Estimates, from a fitted model

Columns: ML-estimated volume per atom [Å³ per atom]; ML-estimated coefficient of thermal expansion [10⁻⁶/K]; ML-estimated bulk modulus B [GPa]
Co2Na2B9As3O21 is 11.1 13.1 67
VP2W2 is 13.9 7.5 254
Cu6CrWSe8 is 22 10.9 45.2
ZnLi2F4 is 10.4 19.8 62
NH9PbC5Co2S is 10.8 22.8 21.6
LiDy2RuO6 (space group P21/c) is 11.4 11.7 137
FeBa2H6 is 13.6 15.0 42.4
RhV2 is 13.7 8.9 220
VBr3O is 27 28.5 10.9
Ba2As2O5 is 18.1 16.2 45.6
InTl9Te6 is 32 21.4 23.9
Hg2NCl2 is 23 26.7 34.1
YAsS2O8 (space group Aem2) is 13.6 17.1 40.6
CaGa3 is 21 18.9 54
CaNiAgF (space group P4/nmm) is 16.2 19.7 75
CoMg2GeO4 is 11.1 9.3 128